Machine-learning estimates, not calculations

film of Pt(111) on NdSe2(10-2) by ML-r2SCAN+rVV10 (remark: this method failed a lab check: work of separation) → interfacial work of separation 2.13 J/m²
I4/mcm W2B(001) on F-43m ZnS(110) by ML-r2SCAN+rVV10 (remark: this method failed a lab check: work of separation) → interfacial work of separation 2.5 J/m²
film of Pt6Si5(001) on NaCl(110) by ML-r2SCAN+rVV10 (remark: this method failed a lab check: work of separation) → interfacial work of separation 0.53 J/m²
film of SrIn2P2(0001) on CuGaO2(01-12) by ML-r2SCAN+rVV10 → interfacial work of separation 1.03 J/m²
film of SrO(100) on Na2Te(111) by ML-r2SCAN+rVV10 → interfacial work of separation 0.46 J/m²
Zn(0001)/ZrO2(100) (polar orthorhombic hafnia type) stack by ML-r2SCAN+rVV10 (remark: this method failed a lab check: a work of adhesion's change between two substrates) → interfacial work of separation 0.57 J/m²
film of Pt2Si(112) on SrNb4O6(001) by ML-r2SCAN+rVV10 → interfacial work of separation 1.88 J/m²
film of CoGa3(111) on Ga4GeO8(20-1) by ML-r2SCAN+rVV10 (remark: this method failed a lab check: work of separation) → interfacial work of separation 0.87 J/m²
film of ZnAs2(100) on TbN(100) by ML-r2SCAN+rVV10 → interfacial work of separation 0.8 J/m²
film of LaZn5(0001) on TiAl3(001) by ML-r2SCAN+rVV10 → interfacial work of separation 3.08 J/m²
Fm-3m HfO2(110) on P-31m CdAs2O6(10-10) by ML-r2SCAN+rVV10 → interfacial work of separation 1.82 J/m²
film of DyH2(110) on Hf5Te4(110) by ML-r2SCAN+rVV10 → interfacial work of separation 1.24 J/m²
film of LaPd3(100) on Hf2S(0001) by ML-r2SCAN+rVV10 → interfacial work of separation 4.68 J/m²
film of Mo3Ga(110) on Ti3Se4(10-10) by ML-r2SCAN+rVV10 → interfacial work of separation 2.75 J/m²
P-3m1 ZrS2(0001) on R3m MoS2(0001) by ML-r2SCAN+rVV10 → interfacial work of separation 0.28 J/m²
film of ThIr5(10-10) on CoB(210) by ML-r2SCAN+rVV10 → interfacial work of separation 3.92 J/m²
film of Cu3Sn(021) on AgGaSe2(110) by ML-r2SCAN+rVV10 (remark: this method failed a lab check: work of separation) → interfacial work of separation 1.01 J/m²
Fm-3m LiI(110) on I-42m Cu2CdGeTe4(110) by ML-r2SCAN+rVV10 → interfacial work of separation 0.45 J/m²
film of As(0001) on PtIn2(111) by ML-r2SCAN+rVV10 → interfacial work of separation 0.76 J/m²
Pm-3m NbRh3(100) on P4/nmm Ta2Se(001) by ML-r2SCAN+rVV10 → interfacial work of separation 1.68 J/m²
film of trigonal Pr2O3(0001) on CuInS2(110) by ML-r2SCAN+rVV10 → interfacial work of separation 0.89 J/m²
film of Bi2Te2S(0001) on GaS(0001) by ML-r2SCAN+rVV10 → interfacial work of separation 0.2 J/m²
film of TiSi(110) on V3Sn(100) by ML-r2SCAN+rVV10 → interfacial work of separation 4.04 J/m²
Fd-3m LiZn(111) on Im-3m K(100) by ML-r2SCAN+rVV10 → interfacial work of separation 0.46 J/m²